Estimates from a network trained on simulations for materials that may not exist

amorphous 78ZrO2–15.9Al2O3–6.1Y2O3 (mol%) by ML-r2SCAN with HSE06's shift (remark: a learned potential made the glass; this method failed a lab check) -> estimated Tauc gap 5.26 eV
amorphous S19Ti65Se16 by ML-r2SCAN with HSE06's shift (remark: a learned potential made the glass; this method failed a lab check) -> estimated Tauc gap 2.99 eV
amorphous Al64Ti36 oxynitride with 50% N by ML-r2SCAN with HSE06's shift (remark: a learned potential made the glass; this method failed a lab check) -> estimated Tauc gap 3.37 eV
amorphous Al0.59Si0.41O0.835N0.58 by ML-r2SCAN with HSE06's shift (remark: a learned potential made the glass; this method failed a lab check) -> estimated Tauc gap 5.03 eV
amorphous 39.6La2O3–50.7SiO2–9.7Ga2O3 (mol%) by ML-r2SCAN with HSE06's shift (remark: a learned potential made the glass; this method failed a lab check) -> estimated Tauc gap 5.81 eV
amorphous 67.8HfO2–23SiO2–9.3Y2O3 (mol%) by ML-r2SCAN with HSE06's shift (remark: a learned potential made the glass; this method failed a lab check) -> estimated Tauc gap 5.70 eV
amorphous 31.5Ta2O5–60.1SrO–4.2P2O5–4.2K2O (mol%) by ML-r2SCAN with HSE06's shift (remark: a learned potential made the glass; this method failed a lab check) -> estimated Tauc gap 5.23 eV
amorphous 44CaO–25TiO2–20MgO–11SiO2 (mol%) by ML-r2SCAN with HSE06's shift (remark: a learned potential made the glass; this method failed a lab check) -> estimated Tauc gap 4.75 eV
amorphous Ta24Ag11S65 by ML-r2SCAN with HSE06's shift (remark: a learned potential made the glass; this method failed a lab check) -> estimated Tauc gap 2.02 eV
amorphous Si0.61Al0.39O0.921N0.589 by ML-r2SCAN with HSE06's shift (remark: a learned potential made the glass; this method failed a lab check) -> estimated Tauc gap 5.32 eV
amorphous Ge11Se67Te22 by ML-r2SCAN with HSE06's shift (remark: a learned potential made the glass; this method failed a lab check) -> estimated Tauc gap 1.13 eV
amorphous 77Al2O3–17.7GeO2–5.3HfO2 (mol%) by ML-r2SCAN with HSE06's shift (remark: a learned potential made the glass; this method failed a lab check) -> estimated Tauc gap 5.17 eV
amorphous S76La20Zr4 oxide by ML-r2SCAN with HSE06's shift (remark: a learned potential made the glass; this method failed a lab check) -> estimated Tauc gap 6.05 eV
amorphous Al55Si45 oxynitride with 49% N by ML-r2SCAN with HSE06's shift (remark: a learned potential made the glass; this method failed a lab check) -> estimated Tauc gap 4.93 eV
amorphous As11Se65S24 by ML-r2SCAN with HSE06's shift (remark: a learned potential made the glass; this method failed a lab check) -> estimated Tauc gap 1.64 eV
amorphous 92.3Al2O3–7.7SrO (mol%) by ML-r2SCAN with HSE06's shift (remark: a learned potential made the glass; this method failed a lab check) -> estimated Tauc gap 5.50 eV
amorphous Si60Ti29Ba11 oxide by ML-r2SCAN with HSE06's shift (remark: a learned potential made the glass; this method failed a lab check) -> estimated Tauc gap 4.61 eV
amorphous Hf64Co36 oxynitride with 50% N by ML-r2SCAN with HSE06's shift (remark: a learned potential made the glass; this method failed a lab check) -> estimated Tauc gap 3.03 eV
amorphous B58Ag42 oxide by ML-r2SCAN with HSE06's shift (remark: a learned potential made the glass; this method failed a lab check) -> estimated Tauc gap 3.70 eV
amorphous 47SiO2–43HfO2–10WO3 (mol%) by ML-r2SCAN with HSE06's shift (remark: a learned potential made the glass; this method failed a lab check) -> estimated Tauc gap 4.62 eV
amorphous Si44Te20Se36 by ML-r2SCAN with HSE06's shift (remark: a learned potential made the glass; this method failed a lab check) -> estimated Tauc gap 1.77 eV
amorphous 57TiO2–25GeO2–18ZrO2 (mol%) by ML-r2SCAN with HSE06's shift (remark: a learned potential made the glass; this method failed a lab check) -> estimated Tauc gap 4.24 eV
amorphous 46.6P2O5–27.5ZnO–19.8SnO2–6.1B2O3 (mol%) by ML-r2SCAN with HSE06's shift (remark: a learned potential made the glass; this method failed a lab check) -> estimated Tauc gap 5.10 eV
amorphous Hf89Al11 oxynitride with 41% N by ML-r2SCAN with HSE06's shift (remark: a learned potential made the glass; this method failed a lab check) -> estimated Tauc gap 3.46 eV